Li₂CaGd₃Al₃Au₃ (P6₃/m) by ML-r2SCAN -> bulk elastic modulus 64 GPa
Ca₄BiO(VO₄)₃ (P2₁/m) by ML-HSE06 -> predicted energy band gap 4.25 eV